Task: estimate the ML-r2SCAN result for a (001)-oriented TlHg$_{2}$AgS$_{4}$ surface (I$\bar{4}$2m, No. 121).
Answer: ionization potential 5.6 eV

Task: estimate the ML-r²SCAN+U+rVV10 result for a (001)-oriented CrMnIO$_{6}$ surface (P2$_{1}$2$_{1}$2, No. 18).
Answer: ionization potential 7.6 eV

Q: What does ML-r2SCAN give for a (114)-oriented SrBaO$_{2}$ surface (I4$_{1}$/amd, No. 141)?
A: The ionization potential is 3.2 eV.

Q: What does ML-r2SCAN give for the (10-14) surface of Ga3InO6 (R-3)?
A: The ionization potential is 6.7 eV.

Q: What does ML-PBEsol give for a (110)-oriented AlInN$_{2}$ surface (I$\bar{4}$2d, No. 122)?
A: The ionization potential is 5.6 eV.

Q: What does ML-r2SCAN give for the (001) surface of Ta2O5 (C2/m)?
A: The ionization potential is 8.2 eV.

Q: What does ML-r²SCAN+rVV10 give for the (110) surface of SeO2 (Pm)?
A: The ionization potential is 7.6 eV.

Task: estimate the ML-r²SCAN+U result for a (001)-oriented C$_{13}$H$_{16}$O$_{3}$ surface (P2$_{1}$, No. 4).
Answer: ionization potential 5.3 eV

Task: estimate the ML-r²SCAN+U result for a (10$\bar{1}$)-oriented Hf$_{2}$CrBa$_{3}$O$_{9}$ surface (C2/m, No. 12).
Answer: ionization potential 4.7 eV

Q: What does ML-r²SCAN+rVV10 give for the (001) surface of HgCdPBr (Pmma)?
A: The ionization potential is 6.0 eV.

Task: estimate the ML-r²SCAN+rVV10 result for a (01$\bar{1}$4)-oriented Sn$_{3}$CdCa$_{2}$Te$_{6}$ surface (P$\bar{3}$m1, No. 164).
Answer: ionization potential 4.3 eV

Q: What does ML-r²SCAN+rVV10 give for a (001)-oriented SnRaO$_{2}$ surface (P2$_{1}$/c, No. 14)?
A: The ionization potential is 3.4 eV.